amorphous Si50Y31Ta19 oxide by ML-DFT (r2SCAN) (remark: a learned potential made the glass) => formation energy -3.2 eV atom⁻¹
amorphous Ti51Si49 oxynitride with 39% N by ML-DFT (r2SCAN) (remark: a learned potential made the glass) => formation energy -2.2 eV atom⁻¹
amorphous Ga0.13Ge0.26Se0.05S0.56 by ML-r2SCAN+D3 (remark: a learned potential made the glass) => formation energy -0.4 eV atom⁻¹
amorphous Sb84La16 oxynitride with 16% N by ML-DFT (r2SCAN) (remark: a learned potential made the glass) => formation energy -1.8 eV atom⁻¹
amorphous Si63Al37 oxynitride with 34% N by ML-DFT (r2SCAN) (remark: a learned potential made the glass) => formation energy -2.3 eV atom⁻¹
amorphous Al0.08As0.38Se0.54 by ML-r2SCAN+D3 (remark: a learned potential made the glass) => formation energy -0.2 eV atom⁻¹
amorphous As23Pa20Si10Te37Se10 by ML-r2SCAN+D3 (remark: a learned potential made the glass) => formation energy -0.4 eV atom⁻¹
amorphous SiAlYOxNy (Si:Al:Y = 43:36:21, O:N = 75:25) by ML-DFT (r2SCAN) (remark: a learned potential made the glass) => formation energy -2.7 eV atom⁻¹
amorphous As52Sb9Se39 by ML-r2SCAN+D3 (remark: a learned potential made the glass) => formation energy 0.0 eV atom⁻¹
amorphous Ge0.49Si0.08S0.43 by ML-r2SCAN+D3 (remark: a learned potential made the glass) => formation energy -0.2 eV atom⁻¹
amorphous As0.14Se0.64S0.22 by ML-r2SCAN+D3 (remark: a learned potential made the glass) => formation energy 0.1 eV atom⁻¹
amorphous Mg69Al22Si9 oxide by ML-DFT (r2SCAN) (remark: a learned potential made the glass) => formation energy -2.9 eV atom⁻¹